a-ZrO2–Al2O3–SiO2 (45.5 mol% ZrO2, 19.8 mol% Al2O3, 34.7 mol% SiO2)
functional: ML-r2SCAN+rVV10
remark: a learned potential made the glass
Young's modulus E: 112 GPa

a-Si0.8B0.2O1.76N0.09
functional: ML-r2SCAN+rVV10
remark: a learned potential made the glass
Young's modulus E: 61 GPa

a-C63H12N8Si17 (2.651 g/cm3)
functional: ML-r2SCAN+rVV10
remark: a learned potential made the glass
Young's modulus E: 268 GPa

amorphous Si89La11 oxynitride with 48% N
functional: ML-r2SCAN+rVV10
remark: a learned potential made the glass
Young's modulus E: 139 GPa

a-Si0.65Mg0.25Ta0.06Al0.04O0.77N0.66
functional: ML-r2SCAN+rVV10
remark: a learned potential made the glass
Young's modulus E: 150 GPa

a-Hf47Si40Se13 (at.%)
functional: ML-r2SCAN+rVV10
remark: a learned potential made the glass
Young's modulus E: 127 GPa

amorphous Ir67P20Mg13 oxide
functional: ML-r2SCAN+rVV10
remark: a learned potential made the glass
Young's modulus E: 79 GPa

a-As40Te48Se12 (at.%)
functional: ML-r2SCAN+rVV10
remark: a learned potential made the glass
Young's modulus E: 18.6 GPa

a-HfO2-ZrO2 (molar ratio 92:8)
functional: ML-r2SCAN+rVV10
remark: a learned potential made the glass
Young's modulus E: 151 GPa

amorphous Zr71Al29 alloy (at.%)
functional: ML-r2SCAN meta-GGA
remark: a learned potential made the glass; the modulus is about 15% above a fully relaxed glass's
Young's modulus E: 93 GPa

amorphous Ir41Ge25B18P16 oxide
functional: ML-r2SCAN+rVV10
remark: a learned potential made the glass
Young's modulus E: 59 GPa

a-Zr78Mo10Co5N7 (at.%)
functional: ML-r2SCAN meta-GGA
remark: a learned potential made the glass; the modulus is about 15% above a fully relaxed glass's
Young's modulus E: 80 GPa